film of hexagonal Ti2AlC(0001) on Ge3P4(10-10) (P6_3/m), lattice match 3 by ML-r2SCAN+rVV10 with HSE06 band edges (remark: this method failed a lab check) → electron barrier 0.7 eV
film of trigonal PdTe2(0001) on trigonal MgO2H2(0001) by ML-r2SCAN+rVV10 with HSE06 band edges (remark: this method failed a lab check) → electron barrier 5.3 eV
R-3m MoB2(10-14) on Fm-3m MgO(100) by ML-r2SCAN+rVV10 with HSE06 band edges (remark: this method failed a lab check) → electron barrier 3.4 eV
film of cubic ScNi2(100) on hexagonal WS2(0001) by ML-r2SCAN+rVV10 with HSE06 band edges (remark: this method failed a lab check) → electron barrier 0.6 eV
Fm-3m Ag(111) on C2/c Y2GeO5(10-1) by ML-r2SCAN+rVV10 with HSE06 band edges (remark: this method failed a lab check) → electron barrier 2.0 eV
P63/mmc C(0001) on I4/mmm BaO2(001), fit 2 by ML-r2SCAN+rVV10 with HSE06 band edges (remark: this method failed a lab check) → electron barrier 2.6 eV
film of cubic VRh3(110) on hexagonal AlN(0001)A, lattice match 3 by ML-r2SCAN+rVV10 with HSE06 band edges (remark: this method failed a lab check) → electron barrier 3.2 eV
film of cubic LaRh2(110) on tetragonal KN3(001) by ML-r2SCAN+rVV10 with HSE06 band edges (remark: this method failed a lab check) → electron barrier 2.5 eV
film of cubic Pd(111) on rhombohedral Ba2NF(0001) by ML-r2SCAN+rVV10 with HSE06 band edges (remark: this method failed a lab check) → electron barrier 1.7 eV
film of cubic YNi2(110) on rhombohedral CaPdF6(01-12) by ML-r2SCAN+rVV10 with HSE06 band edges (remark: this method failed a lab check) → electron barrier 0.9 eV
I4/mmm ZrAl3(101) on Fm-3m RbH(100) by ML-r2SCAN+rVV10 with HSE06 band edges (remark: this method failed a lab check) → electron barrier 0.6 eV
film of cubic Pd(100) on tetragonal SrZnF4(001) by ML-r2SCAN+rVV10 with HSE06 band edges (remark: this method failed a lab check) → electron barrier 2.4 eV